# Neural-network predictions (not simulated directly)

formula, symmetry, case, method, result
Sr₅In₂Se₂S₆, "P3̄m1, #164", -, ML-HSE06 hybrid DFT, predicted band gap 1.81 eV
GaCrF₄(010) slab, "C2/c, #15", -, ML-r2SCAN+U, E_vac − E_VBM 5.58 eV
Y₂AlFe₆Rh₃(010) slab, "Pc, #7", -, ML-r2SCAN meta-GGA, vacuum work function 3.80 eV
CeZr₃O₄(011̄8) slab, "R3̄m, #166", -, ML-r2SCAN meta-GGA, vacuum work function 2.58 eV
SnV₂O₆, "P3̄1m, #162", "single V ↔ Sn site swap, charge: 0", ML-r2SCAN meta-GGA, site-exchange energy for two neighboring atoms 0.63 eV
Zr₉Al₃In₄Ag₂Pt₆, "Cm, #8", -, ML-r2SCAN meta-GGA, modulus of elasticity in shear 62 GPa
film of orthorhombic TlAgTe(101) on 1:2 ordered perovskite Ba₃MgNb₂O₉(0001), -, -, ML-r2SCAN+rVV10 with HSE06 band edges, valence-band offset (TlAgTe minus Ba₃MgNb₂O₉) 2.38 eV
Mn₈Nb₃V₁₅Fe₁₀(001) slab, "P4/mmm, #123", -, ML-r2SCAN meta-GGA, vacuum work function 3.77 eV